Estimates for ideal, clean interfaces

MoN(11-20) (P63mc)/Yb(111) (Fm-3m) interface; surrogate r2SCAN+rVV10; ideal work of separation (W_sep): 2.71 J/m^2
CoSi2(111) (Fm-3m)/Cu2CdSiS4(010) (Pmn21) interface; surrogate r2SCAN+rVV10 (remark: this method failed a lab check: work of separation); ideal work of separation (W_sep): 1.11 J/m^2
Im-3m V(100) on Fd-3m LaRh2(111); surrogate r2SCAN+rVV10; ideal work of separation (W_sep): 3.34 J/m^2
FeNi(001) (P4/mmm)/NiAl(110) (Pm-3m) interface; surrogate r2SCAN+rVV10; ideal work of separation (W_sep): 3.68 J/m^2